{"compound": "YV4Zr", "space_group": "F-43m", "method": "ML-DFT-r2SCAN", "K0 [GPa]": 93}
{"compound": "AuAgZr", "space_group": "P21/m", "method": "ML-r2SCAN+rVV10", "K0 [GPa]": 139}
{"compound": "Ba2BHP4O14", "space_group": "P-1", "method": "ML-r2SCAN+rVV10", "K0 [GPa]": 56}
{"compound": "Tl2RuLa5", "space_group": "Pbam", "method": "ML-DFT-PBEsol", "K0 [GPa]": 47.5}
{"compound": "La4Ac12Si9As3", "space_group": "R-3m", "method": "ML-r2SCAN+D4", "K0 [GPa]": 51.2}
{"compound": "Sn5S6", "space_group": "P-1", "method": "ML-r2SCAN+rVV10", "K0 [GPa]": 27.5}
{"compound": "LaSeB4", "space_group": "P6/mmm", "method": "ML-DFT-r2SCAN", "K0 [GPa]": 119}
{"compound": "TlLuW2O8", "space_group": "C2/c", "method": "ML-DFT-r2SCAN", "K0 [GPa]": 109}
{"compound": "Ni6Al5S4", "space_group": "P-6m2", "method": "ML-DFT-r2SCAN", "K0 [GPa]": 93}
{"compound": "CoSc2LiC4", "space_group": "Immm", "method": "ML-DFT-PBEsol", "K0 [GPa]": 161}
{"compound": "CaCoAs2O7", "space_group": "P21/c", "method": "ML-r2SCAN+U", "K0 [GPa]": 79}
{"compound": "Ga3Rh4MgCa2", "space_group": "P-4m2", "method": "ML-DFT-r2SCAN", "K0 [GPa]": 104}
{"compound": "TiCeCsTe5", "space_group": "Pmma", "method": "ML-r2SCAN+rVV10", "K0 [GPa]": 31.5}
{"compound": "P2Ir3Pd18Pt7Au9", "space_group": "P-1", "method": "ML-DFT-r2SCAN", "K0 [GPa]": 196}
{"compound": "Ir8Al32Y7La", "space_group": "Cmcm", "method": "ML-DFT-r2SCAN", "K0 [GPa]": 120}
{"compound": "Pt6Ag6HfSr8", "space_group": "C2/m", "method": "ML-DFT-r2SCAN", "K0 [GPa]": 50.5}